Calculated results with some random noise added

approximate HSE06 hybrid DFT gives migration of the Ga(B)–Va(B) pair in zinc-blende boron nitride (q=-3) an Em (3D) of 3.3 eV.

approximate r2SCAN meta-GGA gives Mo(i) migration in fluorite-type calcium fluoride (q=+2) (remark: r2SCAN's barrier changed by -0.50 eV from the smaller supercell to the larger, so it may not be converged in the cell's size; The program warned of excitonic_instability at the lowest form or on the highest hop, so an electronic state may not be the lowest; At the highest saddle the closed shell isn't the lowest electronic state; If the spin changes on the way, to 2 unpaired electrons, the barrier in r2SCAN in the smaller cell could be as low as 3.77 eV; If the spin changes on the way, to 4 unpaired electrons, the barrier in r2SCAN could be as low as 2.74 eV; If the spin changes on the way, to 4 unpaired electrons, the barrier in HSE06 could be as low as 2.74 eV) an Em (3D) of 3.63 eV.

approximate HSE06 hybrid DFT gives Cu migration by the interstitial mechanism in TiO2 [I41/amd] (anatase, charge +1) an Em (3D) of 0.87 eV.

approximate r2SCAN meta-GGA predicts that Ta migration by the interstitial mechanism in BeO [P63mc] (wurtzite, charge +2, unpaired electrons: 1) has an energy barrier for migration within the (0 0 1) plane of 1.63 eV.

approximate r2SCAN meta-GGA gives C(i) migration in zinc selenide (q=+2) an Em (3D) of 0.09 eV.

approximate r2SCAN meta-GGA gives Br(i) migration in bixbyite indium oxide (q=+1) an Em (3D) of 1.31 eV.

approximate HSE06 hybrid DFT predicts that He migration by the interstitial mechanism in ZnO [P63mc] (wurtzite, charge 0) has a migration barrier Em in the [0 0 1] direction of 0.38 eV.

approximate HSE06 hybrid DFT predicts that Li(i) migration in zinc telluride (q=+1) has an Em (3D) of 0.37 eV.